Predictions of a model fitted to DFT (not calculations)

When a Li_i center in AuPS4 (P-1) is calculated with ML-DD-RSH-CAM (remark: further charges may be stable), the donor level (0/+) above E_v is 1.62 eV.

We ran ML-r²SCAN on BaCdO2 (P3121) and found that its static k value is 14.5.

We ran ML-r²SCAN on Pd2B on InGaAs2(110) and found that its areal energy density of the interface is 0.45 J/m2.

We ran ML-r2SCAN+rVV10 on amorphous Al51Y26Si16Hf7 oxide (remark: a learned potential made the glass) and found that its modulus of elasticity in tension is 120 GPa.

When melt-quenched amorphous Si–As–Se (37 at.% Si, 11 at.% As and 52 at.% Se) is calculated with ML-r2SCAN+D3 (remark: a learned potential made the glass), the formation energy E_f is -0.27 eV per atom.

When the CoSi2(110) (Fm-3m)/BP(110) (F-43m) interface is calculated with ML-r2SCAN+rVV10 with HSE06 band edges (remark: this method failed a lab check), the n-type Schottky barrier is 1.25 eV.

We ran ML-HSE06 on K3InBi2 (Ibam) and found that its estimated energy band gap is 0.53 eV.

We ran ML-r²SCAN on TiPd15Cu14F16 (Amm2) and found that its G-modulus is 25.5 GPa.